Estimates from a network trained on simulations for materials that may not exist

When a neutral Na vacancy in NaCuAl2O4 (space group P-6m2) (Na-rich) is calculated with ML-r2SCAN meta-GGA, the defect formation enthalpy ΔHf is 2.04 eV.
We ran ML-r2SCAN meta-GGA on Mg3HfGe8 (space group P3m1) and found that its ΔEf is -0.07 eV/atom.
We ran ML-r²SCAN+rVV10 on Bi4S3Se3 (2L) (remark: this method failed a lab check) and found that its work of adhesion (Wad) is 0.286 J m⁻².
When Sr2NiMoO6 (space group I4/m) is calculated with ML-r²SCAN+U (remark: without LO-TO splitting), the highest-frequency Γ mode without LO–TO splitting is 817 cm-1.
We ran ML-r2SCAN meta-GGA on the (11-22) surface of trigonal Ta7Ni8B7Ir (space group P312) and found that its work function Φ is 4.56 eV.
When a Ga0.8125Al0.1875As/AlP heterostructure grown on AlP(001) is calculated with ML-HSE06+SOC (remark: this method failed a lab check), the VBM of Al0.1875Ga0.8125As relative to AlP is 1.21 eV.
We ran ML-GGA-PBEsol on cubic AuRhTa7N6 (space group F-43m) and found that its bulk modulus K is 314 GPa.
We ran ML-r2SCAN meta-GGA on Sr/La site exchange in tetragonal YLa14Sr (space group P4/mmm) (charge: 0) and found that its energy required to interchange two atoms on nearby lattice sites is -0.27 eV.